# Estimates from a network trained on simulations for materials that may not exist

Crystal  Symmetry  Method  Im ε_inter at ħω = 2 eV
Tb6Mg23  No. 225  ML-r²SCAN  19.6
Ti2Zr3N4  P-3m1  ML-r²SCAN  12.9
La2ScAl2  No. 12  ML-r²SCAN  21.5
Zn3Sn9Rh28  R-3m  ML-r²SCAN  27.2
Bi3Se2S2  No. 12  ML-r²SCAN  6.7
ZrRh  No. 62  ML-r²SCAN  21.1
Sc8PSe4Te3  No. 166  ML-r²SCAN  5.54
La10Sn3P3  No. 189  ML-r²SCAN  14.2
B2Ir2Pd3Pt  No. 128  ML-r²SCAN  19.4
Y6ScIn2  No. 187  ML-r²SCAN  14.9
MgIrCuZn  No. 216  ML-r²SCAN  13.5
Lu12Sb3AsP6Se2  C2/m  ML-r²SCAN  8.2
LuAu2Ge  No. 62  ML-r²SCAN  23.5
Ru3Al2Ga2  No. 185  ML-r²SCAN  17.8
La2AuSi2  No. 127  ML-r²SCAN  19.2
Y2DyCu  No. 62  ML-r²SCAN  18.2